Machine-learning estimates, not calculations

Task: estimate the surrogate r2SCAN+rVV10 result for the Pd (110)/CoAl (110) interface.
Answer: ideal work of separation (W_sep) 4.28 J m-2

Task: estimate the surrogate r2SCAN+rVV10 result for the Bi3Se4 (0001)/SiGe (110) interface (remark: this method failed a lab check: work of separation).
Answer: ideal work of separation (W_sep) 1.43 J m-2

Q: What does surrogate r2SCAN+rVV10 give for Fm-3m Co(111) on Fm-3m Cu(100)?
A: The ideal work of separation (W_sep) is 3.56 J m-2.

Task: estimate the surrogate r2SCAN+rVV10 result for the PtAl (110)/hexagonal NbN (10-10) interface.
Answer: ideal work of separation (W_sep) 2.03 J m-2